# Estimates from a network trained on simulations for materials that may not exist

Calculations on a Zn atom occupying a La lattice site in tetragonal BaLa2In2O7 in P4_2/mnm with ML-HSE06 (remark: further charges may be stable) yield a transition level above valence band (+1/0) of 0.30 eV.